Surrogate-model predictions

1. I4/mmm MoSi2(101) on Pmna PdP2O6(010): ML-r2SCAN+rVV10 (remark: this method failed a lab check: work of separation) work of separation per unit area 1.3 J/m2